Provenance: each value below was estimated by a machine-learned model emulating the named method, and none was calculated or measured. Some random noise has been added.

The ML-predicted HSE06 number for the binding energy (cost of moving the two defects far apart, all species neutral) of the F-on-As substitution adjacent to the Ti_In substitutional defect in InGaAs2 (P-4m2) is about 0.6 eV.
In ML-predicted HSE06, the neutral-pair binding energy associated with an extra H atom between lattice sites and the Te monovacancy on neighbouring sites in CdTe (F-43m) is about 2.19 eV.
Within the ML-predicted HSE06 approximation, the binding energy (drop in energy from two distant neutral defects to one neutral pair) for Sc at an interstitial site next to a single Ag interstitial in polar orthorhombic HfO2 takes the value 0.52 eV.
In this work, the binding energy (neutral pair relative to its separate neutral parts, positive if bound) for the In vacancy and substitutional Nb on the Zn site on neighbouring sites in crystalline InGaZnO4, with Ga and Zn ordered in rows at the ML-predicted HSE06 level is 5.0 eV.
Note on the Cu interstitial directly beside the Cl_O substitutional defect in θ-Al2O3: neutral-pair binding energy (positive when the pair is more stable than its separate neutral parts) with ML-predicted HSE06 is -1.0 eV.
The entry for In on the Al sublattice and the Ru interstitial side by side in θ-Al2O3 (remark: all defects neutral) records the ML-predicted HSE06 pairwise binding energy as 0.63 eV.
The ML-predicted HSE06 functional places the pair binding energy (energy of the isolated neutral defects minus that of the neutral pair) for interstitial vanadium in the first coordination shell of Ag on the Zr sublattice in ZrO2 at 6.65 eV.
Note that the ML-predicted HSE06 pairing energy (isolated neutral defects minus neutral pair, positive if bound) for Cu occupying one W site and Nb at an interstitial site side by side in bulk 2H-WS2 is 6.0 eV.
For a defect pair in α-Al2O3 with a single Zr atom replacing Al next to W substituting for Al, the pair binding energy (neutral charge states, negative if unbound) at the ML-predicted HSE06 level of theory is 1.4 eV.
The ML-predicted HSE06 functional places the neutral binding energy (referenced to the two isolated neutral defects, positive if pairing is favoured) for H substituting for O as a nearest neighbour of the P_O substitutional defect in orthorhombic Si2N2O at 1.18 eV.
Entry for Mn on a host lattice site paired with the Sb-on-C substitution at nearest-neighbour distance in diamond: ML-predicted HSE06 binding energy (neutral pair relative to its separate neutral parts, positive if bound) = about 5.36 eV.
The entry for a complex of Ag substituting for In and the Co_i defect at nearest-neighbour separation in In2O3 (Ia-3) (remark: all defects neutral) records the ML-predicted HSE06 defect-defect binding energy as 2.7 eV.
When Mo at a site normally held by Zn and As at a site normally held by S in adjacent positions in the zinc-blende ZnS lattice is treated with ML-predicted HSE06, the binding energy (cost of moving the two defects far apart, all species neutral) is 3.64 eV.
The ML-predicted HSE06 number for the neutral-pair binding energy of the 1NN complex of the Cl_i defect with H occupying one O site in Ga2O3 (C2/m) is 3.5 eV.
According to ML-predicted HSE06, the pair binding strength (energy by which the neutral pair lies below its separate neutral constituents) for the nearest-neighbour pair of the O-on-S substitution and Cl at a site normally held by S in ZnS (F-43m) equals about 0.8 eV.
